Crystal; Space group; Case; Functional; Remark; Result
amorphous Si₂₉As₃₂Te₂₃Se₁₆ (at.%); -; -; ML-r²SCAN+rVV10; a learned potential made the glass; tensile modulus 24 GPa
amorphous Tm37Ti32Y31 oxynitride with 38% N; -; -; ML-r²SCAN; a learned potential made the glass; estimated energy gap including band tails 2.6 eV
francium plutonium oxide (FrPuO₄); P4/mmm, No. 123; -; ML-r²SCAN+U and HSE06; -; high-frequency dielectric constant ε_∞ 4.5
thulium platinum silicide (TmPt₃Si₂); C2/m, No. 12; (113̄) slab; ML-RPBE; -; *OH adsorption energy ΔE from RPBE -1.1 eV
SrSF₅; Pnma, No. 62; -; ML-HSE06; -; estimated E_g 5.2 eV
Al₂Ge₃Se₂; R3̄m, No. 166; -; ML-r²SCAN+rVV10; -; estimated E_g 0.5 eV
Pnma Bi2S3(100) on Pm-3m Rb3AuO(110); -; -; ML-r²SCAN+rVV10 with HSE06 band edges; -; E_v(Bi₂S₃) - E_v(Rb₃AuO) -1.6 eV
FrF4; P21/c; -; ML-r²SCAN; -; electron band mass 16 m_0
In-Sn-Hg-Ir compound In₁₂SnHg₃Ir₃; Cmmm, No. 65; -; ML-r²SCAN+rVV10; -; bulk modulus B 74 GPa
Y3Pd2Al7; R-3m; -; ML-r²SCAN; -; bulk modulus B 101 GPa
strontium magnesium molybdenum oxide (Sr₆MgMo₃O₁₄); P1, No. 1; -; ML-r²SCAN; -; average linear thermal expansion coefficient at room temperature 9 10⁻⁶/K
film of crystalline MoAlC₂ on a-ZrO₂; -; -; ML-r²SCAN; "a learned potential made the glass; this method failed a lab check"; metal gate effective work function 3.8 eV
Ga3Hf on amorphous HfSiO4; -; -; ML-r²SCAN; "a learned potential made the glass; this method failed a lab check"; metal gate effective work function 4.2 eV
P4S10; Cc; at 300 K; ML-r²SCAN+rVV10; -; lattice thermal conductivity κ_pure of isotopically pure material 1.1 W m-1 K-1
GaAs/Al₀.₅Ga₀.₅As₀.₀₆₂₅P₀.₉₃₇₅ interface grown on GaAs(001); -; -; ML-HSE06 + SOC; this method failed a lab check; E_c(Al₀.₅Ga₀.₅As₀.₀₆₂₅P₀.₉₃₇₅) - E_c(GaAs) -0.1 eV
AlGaN₂(0001)–VNi₃ interface; -; -; ML-r²SCAN; -; energy per unit interface area 2.0 J/m2